Surrogate-model predictions for real and hypothetical materials (not calculations):

At the ML-r²SCAN level, K5V2O6(O2)3 (space group #1) (remark: without LO-TO splitting) shows a top zone-centre optical mode of 1147 cm⁻¹.

At the ML-r²SCAN level, the (20-1) face of VNbF6 (space group #12) shows a surface energy σ of 0.42 J m⁻².

According to ML-r2SCAN with HSE06 band edges, VSb2 on BP(110) (remark: this method failed a lab check) has an electron Schottky barrier of 1.25 eV.

At the ML-HSE06+D3 level, (NO)(BiF6) (space group #8) shows an estimated E_g of 4.91 eV.